Rough figures, taken from calculations and perturbed at random.

The predicted p-SBH for a film of trigonal Sb₂Te(0001) on orthorhombic Ag₅SbS₄(110) (remark: this method failed a lab check: a barrier's change between two metals on one substrate), using approximate r2SCAN+rVV10 with HSE06 band edges, is about 1.29 eV.
For Ti on Mo's site next to a vacancy of S in 2H-MoS2 (P63/mmc), the E_CBM - E(-/2-) expected from approximate HSE06 is about 0.66 eV.
The approximate r2SCAN ΔG_seg at grain boundaries for Ti with Au in solid solution (850 K) is -0.21 eV.
[approximate HSE06] The E_bind (> 0 is attractive) for neutral pair from neutral constituents for the Zn-vacancy pair (Zn_Al–V_N) in 2H-AlN is 4.33 eV.
